A fitted model's guesses for materials that may not exist.

Compound; Symmetry; Theory; Result
orthorhombic AgBiNpS4; Imma; ML-r²SCAN+rVV10; ΔE_f -0.96 eV atom⁻¹
Rb2CuF5; C2/c; ML-HSE; predicted E_g 3.61 eV
cubic OP7Ti8; Fm-3m; ML-r²SCAN; direction-averaged coefficient of linear thermal expansion (CLTE) at 300 K 8.9 ×10⁻⁶ K⁻¹
triclinic ordered K4Ba0.5Sr1.5SO3; P1; ML-r²SCAN; hole effective mass m_p* 6.1 m0